Surrogate-model predictions

| Compound | Space group | System | Method | E$_{b}$ (energy released on pairing) for (Mo$_{Hf}$-Na$_{Hf}$)$^{•}$ formed from Mo$_{Hf}^{••}$ + Na$_{Hf}$′ [eV] |
|---|---|---|---|---|
| monoclinic HfO2 | P21/c | Mo on Hf's site next to Na on Hf's site | ML-predicted DFT-HSE06 | 0.7 |